Estimates, from a fitted model

For each compound: ML-estimated elastic modulus E [GPa]; ML-estimated Debye temperature [K]
La₀.₂₆Ho₂.₇₄NbO₇, 194 434
Fe₃Hf₂S₇, 80 279
SnDyLi, 97 285
SiN0.05C0.95, 405 1064
Ti2FN, 227 549
Co₆Al₂Lu₃, 148 310
V₀.₀₈₁Ta₀.₅₃Ti₀.₃₈Nb₀.₀₀₉C, 510 666
Al₃Sr₆As₇, 70 266
AlRu₂C, 299 473
W₀.₀₂Mo₀.₉₈N₀.₉₇, 497 636
Ta₀.₂₉₇Nb₀.₀₃₃Fe₀.₄₅Al₀.₂₂, 286 422
Be2Si, 239 959
Ti3In4C6, 191 423
Hf₀.₂₈B₂Nb₀.₇₂, 547 788
Ti₀.₄Hf₀.₆B₂, 558 836
Bi₂Sn, 41.1 136
WPtTiC₃, 333 469
Sn₂Zr₃, 157 303
Hf₂.₀₃Mn₀.₉₇, 111 238
Fe₂Ga, 167 394
TaLi₇Sb₄, 49.4 247
Li2PdSe2, 39.8 225
Sc₀.₆₆Yb₁.₃₄Ge₂O₇, 171 463
PdNbV, 183 328